Estimated by a model fitted to DFT

According to ML-estimated HSE06, interstitial Sn (Sn$_{\mathrm{i}}$) diffusion in CdTe (cadmium telluride) (neutral) has a migration barrier of 0.63 eV. According to ML-HSE06, vanadium at a substitutional site next to Al at a substitutional site in cubic diamond (carbon) (remark: shallow levels aren't counted) has a (2+/1+) level relative to the valence band maximum of 0.47 eV. At the ML-predicted HSE06 level, the Sb-P pair (Sb$_{\mathrm{C}}$–P$_{\mathrm{Si}}$) in 3C-silicon carbide (remark: shallow levels aren't counted) shows a (2+/1+) level relative to the valence band maximum of 1.97 eV. At the ML-estimated HSE06 level, interstitial Se (Se$_{\mathrm{i}}$) diffusion in β-silicon nitride (P6$_3$/m) (-2 charge state) shows a migration barrier of 0.18 eV. According to surrogate HSE06, the P-In pair (P$_{\mathrm{Sn}}$–In$_{\mathrm{Sn}}$) in rutile tin dioxide (P4$_2$/mnm) has an E$_b$ for (In$_{\mathrm{Sn}}$–P$_{\mathrm{Sn}}$)$^{1+}$ formed from In$_{\mathrm{Sn}}^{0}$ + P$_{\mathrm{Sn}}^{1+}$ (positive means attraction) of 0.63 eV. At the surrogate HSE06 level, the vanadium interstitial next to Mg incorporated on the Zn sublattice in zinc blende ZnS shows an E$_b$ for neutral defects (positive means attraction) of 0.21 eV. According to surrogate HSE06, vacancy-assisted diffusion of substitutional O on Te sites in ZnTe (zinc telluride) (+1 charge state) has a migration barrier of 1.86 eV. At the estimated HSE06 level, the Nb-Cl pair (Nb$_{\mathrm{In}}$–Cl$_{\mathrm{P}}$) in InP (indium phosphide) (remark: shallow levels aren't counted) shows a (2+/1+) level relative to the valence band maximum of 1.06 eV. According to surrogate HSE06, the Zr-In pair (Zr$_{\mathrm{Sc}}$–In$_{\mathrm{Sc}}$) in cubic scandia has an E$_b$ for neutral defects (positive means attraction) of 0.13 eV. According to ML-predicted HSE06, the C-Sc pair (C$_{\mathrm{i}}$–Sc$_{\mathrm{Zr}}$) in monoclinic zirconium dioxide has an E$_b$ for (Sc$_{\mathrm{Zr}}$–C$_{\mathrm{i}}$)$^{2-}$ formed from Sc$_{\mathrm{Zr}}^{1-}$ + C$_{\mathrm{i}}^{1-}$ (positive means attraction) of 0 eV. According to ML-predicted HSE06, the Co-P pair (Co$_{\mathrm{i}}$–P$_{\mathrm{O}}$) in wurtzite beryllium oxide (P6$_3$mc) has an E$_b$ for (P$_{\mathrm{O}}$–Co$_{\mathrm{i}}$)$^{4+}$ formed from P$_{\mathrm{O}}^{2+}$ + Co$_{\mathrm{i}}^{2+}$ (positive means attraction) of -0.68 eV. At the surrogate HSE06 level, the Y-C pair (Y$_{\mathrm{Ga}}$–C$_{\mathrm{N}}$) in GaN (gallium nitride) (remark: shallow levels aren't counted) shows a (0/1-) level relative to the valence band maximum of 1.4 eV. According to estimated HSE06, the Na-Ca pair (Na$_{\mathrm{i}}$–Ca$_{\mathrm{Al}}$) in corundum (aluminum oxide) (remark: shallow levels aren't counted) has a (0/2-) level relative to the valence band maximum of 7.91 eV. At the ML-HSE06 level, the Sr-Al pair (Sr$_{\mathrm{Mo}}$–Al$_{\mathrm{Mo}}$) in 2H-molybdenum disulphide shows an E$_b$ for (Al$_{\mathrm{Mo}}$–Sr$_{\mathrm{Mo}}$)$^{1-}$ formed from Al$_{\mathrm{Mo}}^{1-}$ + Sr$_{\mathrm{Mo}}^{0}$ (positive means attraction) of 1.21 eV. At the ML-r2SCAN level, interstitial S (S$_{\mathrm{i}}$) diffusion in tetragonal tin monoxide (P4/nmm) (neutral) shows a migration barrier of 0.83 eV. At the surrogate HSE06 level, Pt on Ge's site next to S on Ge's site in diamond-cubic Ge (Fd-3m) (remark: shallow levels aren't counted) shows a (2+/1+) level relative to the valence band maximum of 0.08 eV. According to ML-estimated HSE06, the Si-Re pair (Si$_{\mathrm{Al}}$–Re$_{\mathrm{Al}}$) in AlN (aluminum nitride) (remark: shallow levels aren't counted) has a (3+/2+) level relative to the valence band maximum of 1.6 eV. According to ML-HSE06, interstitial Ru (Ru$_{\mathrm{i}}$) diffusion in ordered zinc blende In$_{0.5}$Ga$_{0.5}$As (P-4m2) (+4 charge state) has a migration barrier of 1.5 eV. According to ML-estimated r2SCAN, interstitial Cu (Cu$_{\mathrm{i}}$) diffusion in ZnO (zinc oxide) (+2 charge state) has a migration barrier of 0.52 eV. At the estimated HSE06 level, the Ti-In pair (Ti$_{\mathrm{B}}$–In$_{\mathrm{B}}$) in zinc blende boron arsenide shows an E$_b$ for (In$_{\mathrm{B}}$–Ti$_{\mathrm{B}}$)$^{1+}$ formed from In$_{\mathrm{B}}^{0}$ + Ti$_{\mathrm{B}}^{1+}$ (positive means attraction) of 0.03 eV. According to ML-HSE06, the vacancy-C pair (v$_{\mathrm{O}}$–C$_{\mathrm{O}}$) in quartz-type germania has an E$_b$ for (C$_{\mathrm{O}}$–v$_{\mathrm{O}}$)$^{1+}$ formed from C$_{\mathrm{O}}^{1+}$ + v$_{\mathrm{O}}^{0}$ (positive means attraction) of 1.86 eV. At the ML-HSE06 level, Cl migration by the vacancy mechanism in Y2O3 (Ia-3) (bixbyite, on O's site, paired with a vacancy of O, charge +3) shows a migration barrier of 1.75 eV. According to ML-estimated HSE06, the Zr-Fe pair (Zr$_{\mathrm{Ga}}$–Fe$_{\mathrm{Ga}}$) in GaAs (gallium arsenide) has an E$_b$ for (Fe$_{\mathrm{Ga}}$–Zr$_{\mathrm{Ga}}$)$^{0}$ formed from Fe$_{\mathrm{Ga}}^{1-}$ + Zr$_{\mathrm{Ga}}^{1+}$ (positive means attraction) of 0.4 eV. At the surrogate HSE06 level, the W-Mn pair (W$_{\mathrm{Hf}}$–Mn$_{\mathrm{Hf}}$) in zircon-type hafnium silicate (remark: shallow levels aren't counted) shows a (3+/2+) level's depth below the conduction band minimum of 6.82 eV. At the surrogate HSE06 level, the Se-Mg pair (Se$_{\mathrm{O}}$–Mg$_{\mathrm{Zn}}$) in monoclinic InGaZnO$_4$ (IGZO) (P2/m) (ordered arrangement of the alloy atoms) (remark: shallow levels aren't counted) shows a (4+/2+) level relative to the valence band maximum of 0.23 eV. According to estimated HSE06, Na on Si's site next to W on Si's site in ZrSiO4 (I41/amd) (remark: shallow levels aren't counted) has a (2-/3-) level relative to the valence band maximum of 5.11 eV. According to surrogate HSE06, the O-Y pair (O$_{\mathrm{i}}$–Y$_{\mathrm{Mg}}$) in MgO (magnesium oxide) has an E$_b$ for neutral defects (positive means attraction) of 2.44 eV. According to ML-estimated HSE06, B on Si's site next to Cr on Si's site in diamond cubic Si (Fd-3m) has an E$_b$ for p-type limit, E$_F$ = E$_v$ (positive means attraction) of 0.84 eV. According to estimated HSE06, the H-C pair (H$_{\mathrm{i}}$–C$_{\mathrm{i}}$) in cubic indium(III) oxide has an E$_b$ for E$_F$ = E$_v$ + E$_g$/2 (positive means attraction) of -1.04 eV. According to ML-predicted HSE06, a hafnium divacancy (v$_{\mathrm{Hf}}$–v$_{\mathrm{Hf}}$) in monoclinic hafnia has an E$_b$ for (v$_{\mathrm{Hf}}$–v$_{\mathrm{Hf}}$)$^{2-}$ formed from v$_{\mathrm{Hf}}^{1-}$ + v$_{\mathrm{Hf}}^{1-}$ (positive means attraction) of 1.62 eV. According to surrogate HSE06, Zn on Ti's site next to interstitial F in anatase TiO2 (I41/amd) has an E$_b$ for neutral defects (positive means attraction) of 0.76 eV. According to estimated r2SCAN, vacancy-assisted diffusion of substitutional Na on Y sites in rhombohedral yttrium oxyfluoride (R-3m) (-5 charge state) has a migration barrier of 2.65 eV.